Machine-learning estimates for known or invented materials

crystal, functional, unrelaxed work of separation [J/m²]
Ta (111)–monolayer WSi2N4 interface, ML-r2SCAN+rVV10, 0.53
monolayer Bi2Te3 on PtTe, ML-r2SCAN+rVV10, 0.31
monolayer WSe2 on NiSi2(110), ML-r2SCAN+rVV10, 0.37
Pt3Sn (111)–monolayer TiS3 interface, ML-r2SCAN+rVV10, 1.13